Rough figures, taken from calculations and perturbed at random

fluorite CaF2, V_Ca-H_i pair
functional: approximate HSE06
remark: the host may rearrange around v_Ca–H_i(+1)
transition level above valence band (+1/0): 1.21 eV

α-quartz SiO2, nearest-neighbour pair of the Si vacancy and the As_Si substitutional defect
functional: approximate HSE06
remark: As_Si–v_Si(-1) has rearranged away from the named sites; the host may rearrange around As_Si–v_Si(-1); As_Si–v_Si(-3) may not be converged
ε(-1/-3) referenced to the valence band edge: 5.09 eV

ZB GaAs, Ga in place of one As atom next to a H interstitial
functional: approximate HSE06
transition level for 0/-1 relative to the VBM: 0.59 eV

wurtzite GaN, Sc_Ga substitution paired with a Ga_i interstitial
functional: approximate HSE06
remark: Sc_Ga–Ga_i(+1) has rearranged away from the named sites; the host may rearrange around Sc_Ga–Ga_i(-1)
ε(+1/-1) referenced to the valence band edge: 2.98 eV

wurtzite AlN, complex of Si occupying one Al site and one Si atom in place of a host Al atom at nearest-neighbour separation
functional: approximate HSE06
remark: at or just beyond a band edge in HSE06
transition level above valence band (0/-2): 5.36 eV

HfZrO4 [Pc], nearest-neighbor pair of an extra, interstitial H atom and a Ta atom occupying a Hf site, an ordered alloy
functional: approximate HSE06
transition level above valence band (+2/0): 3.01 eV

cubic diamond (C), complex of an O_C substitution and a C vacancy
functional: approximate HSE06
transition level for +1/0 relative to the VBM: 1.28 eV

alpha-quartz GeO2 [P3121], nearest-neighbour configuration of the H_i defect and the N_O substitutional defect
functional: approximate HSE06
ε(+1/0) referenced to the valence band edge: 1.47 eV

BN [F-43m], nearest-neighbor pair of Mg in place of one B atom and Be on the B site
functional: approximate HSE06
transition level above valence band (0/-1): 0.35 eV

hexagonal La2O3 [P-3m1], complex of a F_O substitution and Ge at a La site
functional: approximate HSE06
remark: the host may rearrange around F_O–Ge_La(-2)
-2/-4 level relative to the VBM: 4.36 eV

4H-SiC, one Ge atom in place of a host Si atom in the first coordination shell of a vacancy left by a missing Si atom
functional: approximate HSE06
remark: Ge_Si–v_Si(+1) can rearrange into a lower defect; Ge_Si–v_Si(0) can rearrange into a lower defect; Ge_Si–v_Si can rearrange into a lower defect; at or just beyond a band edge in HSE06
location of ε(+1/0) above the valence band edge: 0.01 eV

zinc-blende ZnTe, Cl_Te-Cl_Te complex
functional: approximate HSE06
remark: the host may rearrange around Cl_Te–Cl_Te(0); the host may rearrange around Cl_Te–Cl_Te(-2)
thermodynamic charge transition level (0/-2) from the valence band: 2.24 eV

β-Si3N4, nearest-neighbor pair of C substituting for Si and substitutional B on the Si sublattice
functional: approximate HSE06
remark: some electrons of B_Si–C_Si(-4) may be the host's own; B_Si–C_Si(-4) may not be converged
E(-3/-4) − E_VBM: 5.21 eV

monoclinic HfO2, In at a site normally held by Hf with Nb occupying one Hf site as its nearest neighbour
functional: approximate HSE06
location of ε(-1/-2) above the valence band edge: 4.89 eV

bulk 2H-WS2, O replacing a S atom paired with the W vacancy
functional: approximate HSE06
remark: O_S–v_W(-3) may not be converged
location of ε(-2/-3) above the valence band edge: 1.03 eV

alpha-Al2O3 [R-3c], Hf occupying one Al site and the Y-on-Al substitution side by side
functional: approximate HSE06
remark: some electrons of Hf_Al–Y_Al(-2) may be the host's own
-1/-2 level relative to the VBM: 7.48 eV

silicon, Se_Si-Sn_Si complex
functional: approximate HSE06
transition level for +2/+1 relative to the VBM: 0.81 eV

α-Ge, single S atom replacing Ge in the first coordination shell of one Ga atom in place of a host Ge atom
functional: approximate HSE06
thermodynamic +1/0 level above the valence band: 0.86 eV

2H-WSe2 [P63/mmc], V_Se-H_i complex
functional: approximate HSE06
thermodynamic charge transition level (0/-1) from the valence band: 0.5 eV

crystalline InGaZnO4, with Ga and Zn ordered in rows, F interstitial beside Hf replacing an In atom
functional: approximate HSE06
remark: Hf_In–F_i(+2) can rearrange into a lower defect; the host may rearrange around Hf_In–F_i(+1); Hf_In–F_i can rearrange into a lower defect
+2/+1 charge-state transition energy above the VBM: 0.27 eV

monoclinic ZrO2, substitutional Ba on the Zr sublattice
functional: approximate HSE06
remark: the host may rearrange around Ba_Zr(0)
ε(0/-2) above the valence band maximum: 1.39 eV

zircon, ZrSiO4, nitrogen at an oxygen site beside nitrogen at an oxygen site
functional: approximate HSE06
remark: N_O–N_O(+4) may not be converged; the host may rearrange around N_O–N_O(+3); the host may rearrange around N_O–N_O(+4)
thermodynamic +4/+3 level above the valence band: 1.24 eV

bixbyite Y2O3, Zr-on-Y substitution as a nearest neighbour of one H atom in an interstitial position
functional: approximate HSE06
-1/-2 level relative to the VBM: 5.08 eV

hafnon, HfSiO4, nearest-neighbour configuration of a single P atom replacing Si and P substituting for Si
functional: approximate HSE06
remark: some electrons of P_Si–P_Si(-4) may be the host's own; P_Si–P_Si(-4) may not be converged; some electrons of P_Si–P_Si(-6) may be the host's own; P_Si–P_Si(-6) may not be converged; the host may rearrange around P_Si–P_Si(-6)
position of the -4/-6 level above the VBM: 6.98 eV

zinc-blende SiGe [F-43m], single P atom replacing Si directly beside a vacant Si site, an ordered alloy
functional: approximate HSE06
remark: P_Si–v_Si(+1) can rearrange into a lower defect; P_Si–v_Si can rearrange into a lower defect; at or just beyond a band edge in HSE06
transition level above valence band (+2/+1): -0.1 eV

cubic ZnSe, substitutional In on the Zn sublattice next to a vacancy on the Se site
functional: approximate HSE06
ε(+3/+1) above the valence band maximum: 0.01 eV

β-Ga2O3 [C2/m], Ge-on-Ga substitution with a single Ge atom replacing Ga as its nearest neighbour
functional: approximate HSE06
remark: at or just beyond a band edge in HSE06
position of the +2/0 level above the VBM: 4.4 eV

sinoite (Si2N2O), nearest-neighbor pair of a missing O atom and N at an O site
functional: approximate HSE06
(-1/-2) level measured from the valence band maximum: 5.84 eV

bixbyite In2O3, nearest-neighbour pair of substitutional Mg on the In site and a vacant In site
functional: approximate HSE06
ε(0/-1) − E_V: 1.51 eV